These notes report only estimates from a machine-learned model of what the named methods would give, not calculations or measurements. Some random noise has been added.

Based on estimated HSE06, the cumulative binding energy for the SeN2V cluster in Si (Fd-3m) (remark: all defects neutral) is estimated at 7.9 eV.
This section concerns a complex of the Nb interstitial and the Ru-on-Ge substitution at nearest-neighbour separation in SiGe, ordered as zinc blende (the real alloy is random), whose neutral-pair binding energy in estimated HSE06 is 1.8 eV.
Property: binding energy (neutral pair relative to its separate neutral parts, positive if bound); system: the 1NN complex of substitutional B with the Ta_i defect in Si; estimated HSE06 value: 1.92 eV.
Next is the Al4V complex in Si after capturing an interstitial Au atom, where estimated HSE06 puts the attachment energy (one extra neutral interstitial joining a neutral cluster, positive if bound) at about 4.0 eV.
Within the estimated HSE06 approximation, the neutral complex binding energy for the first-neighbour pair formed by Nb at a site normally held by Ge and one Ru atom in place of a host Ge atom in germanium takes the value 1.9 eV.
What does estimated HSE06 give for the defect-defect binding energy of the Fe_i defect and Sr on the Si sublattice in adjacent positions in the silicon lattice (remark: all defects neutral)? 2.36 eV.
Within estimated HSE06, the neutral complex binding energy for Br on a host lattice site with the S interstitial as its nearest neighbour in Ge (Fd-3m) comes to 1.9 eV.
Using estimated HSE06, we find that the binding energy of the added interstitial for the complex formed when a single Sc interstitial joins a dopant-vacancy complex of composition Te4V in silicon (remark: all defects neutral) is 0.3 eV.
The estimated HSE06 number for the binding energy (drop in energy from two distant neutral defects to one neutral pair) of an interstitial B atom with an interstitial Zr atom as its nearest neighbour in germanium is about 2.1 eV.
We consider interstitial Cl attached to the vacancy-dopant cluster Zn2V in Ge (remark: all defects neutral), for which the estimated HSE06 interstitial-to-cluster binding energy is about 3.4 eV.
